Estimated by a model fitted to DFT

formula	functional	remark	work of separation [J m-2]
hexagonal MoC(11-20) with a cubic Ta3Al2C(110) overlayer	ML-predicted r²SCAN+rVV10	-	4.2
Pbcn BiVO4(010) on P-3m1 La2O3(01-11)	ML-predicted r²SCAN+rVV10	-	1.1
P42/mnm Ti2N(210) on P63/mmc Ti2AlC(0001)	ML-predicted r²SCAN+rVV10	-	4.4
defect chalcopyrite ZnIn2Te4(100) with a hexagonal TaB2(10-12) overlayer	ML-predicted r²SCAN+rVV10	this method failed a lab check: work of separation	1.6